bilayer BiSbTe3
functional: ML-r2SCAN+rVV10
remark: this method failed a lab check
separation work: 0.31 J m-2